Machine-learning estimates, not calculations

BeO in P63mc, S hopping via vacancies, wurtzite, on O's site, paired with a vacancy of O, charge 0
functional: ML-r2SCAN
migration energy: 5.01 eV

h-BN, Ag_B substitutional defect and the Ca-on-B substitution side by side
functional: estimated HSE06
energy gain upon Ag_B(-2) + Ca_B(-1) → Ag_B–Ca_B(-3): -0.77 eV

4H-SiC, substitutional boron on the carbon sublattice paired with a nitrogen atom at an interstitial site
functional: ML-estimated HSE06
remark: shallow levels aren't counted
E(+3/+2) − E_VBM: 0.16 eV

2H-WS2 in P63/mmc, Ca_W-Cu_i complex
functional: ML-predicted HSE06
binding energy for E_F pinned at the valence band's top: 0.75 eV

CaF2 in Fm-3m, +1 state of Cl on the F site paired with a F vacancy, fluorite-type
functional: surrogate r2SCAN
hopping barrier for long-range diffusion: 1.9 eV

HfZrO4 in Pc, C on O's site next to Re on Hf's site, an ordered alloy
functional: ML-estimated HSE06
remark: shallow levels aren't counted
depth of the -1/-2 level below the CBM: 1.03 eV

ZrSiO4 in I41/amd, complex of substitutional boron on the zirconium sublattice and manganese on the zirconium site
functional: ML-estimated HSE06
binding energy (positive if they attract) (B_Zr(-1) + Mn_Zr(+1) → B_Zr–Mn_Zr(0)): 0.81 eV

zinc-blende ZnS, Mg on the Zn sublattice next to a single H interstitial
functional: ML-predicted HSE06
defect-pair binding energy for Mg_Zn(0) + H_i(+1) → Mg_Zn–H_i(+1): 0.18 eV

zinc-blende ZnSe, +2 state of the interstitial S atom
functional: estimated r2SCAN
long-range migration barrier: 0.79 eV

AlAs in F-43m, migration of interstitial Ar, zinc-blende, charge 0
functional: ML-estimated r2SCAN
migration barrier: 1.13 eV

monoclinic HfO2 in P21/c, nearest-neighbour configuration of the Sn-on-Hf substitution and N at a site normally held by O
functional: estimated HSE06
remark: shallow levels aren't counted
transition level for +4/+3 relative to the VBM: 1.08 eV

bulk 2H-WSe2, Ta at a site normally held by W in the first coordination shell of the Ga-on-W substitution
functional: surrogate HSE06
remark: shallow levels aren't counted
transition level below conduction band (-1/-2): 0.73 eV

MgO in Fm-3m, Cu at a Mg site next to a Cl_i interstitial
functional: ML-HSE06
remark: shallow levels aren't counted
thermodynamic charge transition level (-1/-2) from the valence band: 4.94 eV

beta-Si3N4, Si occupying one N site and the Br-on-N substitution side by side
functional: ML-estimated HSE06
energy released by the reaction Br_N(0) + Si_N(-1) → Br_N–Si_N(-1): 0.62 eV

germanium, substitutional Ga on the Ge site and Na at an interstitial site on neighbouring sites
functional: surrogate HSE06
complex binding energy with E_F at the conduction band's bottom: 0.4 eV

cubic In2O3, nearest-neighbor pair of a Sb atom occupying an In site and F substituting for O
functional: ML-estimated HSE06
reaction energy gain for F_O(+1) + Sb_In(+2) + e⁻ → F_O–Sb_In(+2): -0.69 eV